Task: estimate the ML-r2SCAN+rVV10 with HSE06 band edges result for the Ti3C2Cl2/1L-SnSe junction (remark: this method failed a lab check).
Answer: electron injection barrier 1.3 eV

Q: What does an ML model of a learned potential give for amorphous Ga0.85Se0.15?
A: The density (d) is 4.7 g/cm3.

Task: estimate the ML-r2SCAN with HSE06 band edges result for the point defect Mg(Lu) in GdLuO3 (space group #5) (remark: further charges may be stable).
Answer: ε(+1/0) − Ev 0.8 eV

Task: estimate the ML-r2SCAN meta-GGA result for an amorphous SiO2–HfO2 dielectric stack incorporating a layer of Nd–Ca–O with cation fractions of 75% Nd and 25% Ca (remark: a learned potential made the glass; this method failed a lab check; the HfO2 is largely crystalline).
Answer: threshold voltage shift -0.69 V

Task: estimate the ML-r2SCAN meta-GGA result for the point defect V(Mn)^0 in MnGe2 (space group #140) (Mn-rich).
Answer: defect formation enthalpy ΔHf 1.2 eV

Task: estimate the ML-r2SCANh result for PaAuO2 (space group #166) (remark: without LO-TO splitting).
Answer: highest Γ-point phonon frequency 633 cm^-1

Task: estimate the ML-r2SCAN meta-GGA result for MoCo4Pt4 (space group P1).
Answer: ωp 3.1 eV

Task: estimate the ML-r2SCAN+rVV10 with HSE06 band edges result for the point defect N(S) in BaS3 (barium trisulfide) (space group #113) (remark: further charges may be stable).
Answer: ε(0/−1) − Ev 1.7 eV

Task: estimate the ML-HSE06 hybrid DFT result for BaThBr6 (space group #174).
Answer: predicted energy gap 4.3 eV

Task: estimate the ML-r2SCAN with HSE06 band edges result for the point defect N(O) in RbZn2(HPO4)(PO4) (space group #2) (in the growth that favours it most) (remark: further charges may be stable).
Answer: midgap formation energy 3.5 eV

Task: estimate the ML-r2SCAN+rVV10 result for K6YInSb4 (space group #8).
Answer: CBM effective mass 0.6 m_0

Q: What does ML-r2SCAN+rVV10 give for AlAs2Te2BrCl4 (space group #15)?
A: The effective mass of holes is 0.8 m_0.

Q: What does ML-r2SCAN meta-GGA give for Sr2Ga2SiO7 (space group #2) (at 300 K)?
A: The isotopically pure κph is 2.9 W m-1 K-1.

Task: estimate the ML-r2SCAN+rVV10 with HSE06 band edges result for the point defect O(As) in CdInAsS (space group #160) (in the growth that favours it most) (remark: further charges may be stable).
Answer: midgap formation energy 1.2 eV

Task: estimate the ML-r2SCAN+rVV10 result for Mg2CdSe3 (space group #9).
Answer: CBM effective mass 0.20 m_0

Task: estimate the ML-r2SCAN meta-GGA result for Ba3La2Sc3PdS14 (space group #62).
Answer: formation enthalpy -2.0 eV atom⁻¹